Predictions of a model fitted to DFT for known or invented materials:

With ML-DFT-HSE06, we obtain for amorphous Sb29Te63Se8 (remark: a learned potential made the glass) an estimated E_gap (excl. tail states) of 1.2 eV. With ML-DFT-HSE06, we obtain for amorphous As41Sc32Al27 oxynitride with 34% N (remark: a learned potential made the glass) an estimated E_gap (incl. tail states) of 3.7 eV. Calculations on melt-quenched amorphous Ge0.33Se0.15S0.52 with ML-r2SCAN+D3 (remark: a learned potential made the glass) yield an estimated E_gap (excl. tail states) of 2.1 eV. Calculations on amorphous As63Al28Sc9 oxide with ML-DFT-r2SCAN (remark: a learned potential made the glass) yield an estimated E_gap (incl. tail states) of 3.6 eV. Calculations on melt-quenched amorphous Ge0.29Sb0.12Te0.43Se0.16 with ML-r2SCAN+D3 (remark: a learned potential made the glass) yield an estimated E_gap (excl. tail states) of 1.1 eV. Calculations on melt-quenched amorphous Ga0.24As0.13Sb0.63 with ML-r2SCAN+D3 (remark: a learned potential made the glass) yield an estimated E_gap (excl. tail states) of 1.2 eV. With ML-DFT-r2SCAN, we obtain for amorphous As43Mg38Ta19 oxynitride with 23% N (remark: a learned potential made the glass) an estimated E_gap (incl. tail states) of 2.8 eV. Calculations on amorphous As39Si14S47 with ML-DFT-HSE06 (remark: a learned potential made the glass) yield an estimated E_gap (excl. tail states) of 2.6 eV. Calculations on melt-quenched amorphous Ge0.23Sb0.23S0.54 with ML-r2SCAN+D3 (remark: a learned potential made the glass) yield an estimated E_gap (excl. tail states) of 1.7 eV. With ML-DFT-HSE06, we obtain for melt-quenched amorphous Ge0.12Te0.31Se0.41S0.16 (remark: a learned potential made the glass) an estimated E_gap (excl. tail states) of 1.8 eV. Calculations on melt-quenched amorphous SiAlOxNy (Si:Al = 88:12, O:N = 72:28) with ML-DFT-HSE06 (remark: a learned potential made the glass) yield an estimated E_gap (incl. tail states) of 4.9 eV. With ML-DFT-HSE06, we obtain for melt-quenched amorphous SiScOxNy (Si:Sc = 89:11, O:N = 91:9) (remark: a learned potential made the glass) an estimated E_gap (incl. tail states) of 5.0 eV.